# Estimates from a network trained on simulations for possibly hypothetical materials (not first-principles results)

crystal  space group  system  method  remark  result
NiAs on a 4H-SiC(0001̄) substrate  -  -  ML-r²SCAN with HSE06 band edges  this method failed a lab check  φ_Bn 1.39 eV
W3Ti on amorphous HfO2  -  -  ML-r2SCAN  a learned potential made the glass  ideal work of separation with unrelaxed surfaces 3.39 J/m^2
Tl2MnGeTe4  I-42m  -  ML-r2SCAN  -  ion-clamped dielectric constant (r²SCAN) 12.1
V₂AlC(0001) (P6₃/mmc)/KTbS₂(101̄4) (R3̄m) interface  -  -  ML-r²SCAN+rVV10  this method failed a lab check  interface separation energy 1.57 J/m^2
amorphous SiO2/HfO2 with an oxide layer of 75% P and 25% W  -  -  ML-r2SCAN  a learned potential made the glass; this method failed a lab check; the HfO2 is largely crystalline  V_t shift -0.462 V
hexagonal Al₂Ga  P6/mmm  -  ML-r2SCAN  -  shear modulus of elasticity 20.0 GPa
tetragonal Ti₅WSn₂  I4/mmm  -  ML-r2SCAN  -  B_0 133 GPa
triclinic CoNi₇Si₈  P1̄  -  ML-r²SCAN+rVV10  -  ΔH_f -0.49 eV/atom
LaScO3/SrHfO3 on LSAT(001)  -  -  an ML model of a dielectric-dependent hybrid with spin–orbit coupling  this method failed a lab check  barrier height for holes going from LaScO₃ to SrHfO₃ 0.55 eV
rhombohedral LaMoN₃  R3c  at T = 300 K  ML-r2SCAN  -  monoisotopic lattice thermal conductivity 5.7 W/m-K
BaTiNb4O13  Cmcm  -  ML-r²SCANh  -  estimated band gap 3.50 eV
monoclinic cesium lithium tungstate  Cc  -  ML-r2SCAN  -  optical permittivity ε_opt 2.53